# Values estimated by a neural network for possibly hypothetical materials

We ran ML-HSE06 on Pb₇SnTe₈ [P-1] and found that its estimated energy gap is 0.97 eV.

We ran ML-HSE06 on SrSc2Si3O10 [P21/m] and found that its electronic dielectric constant is 3.03.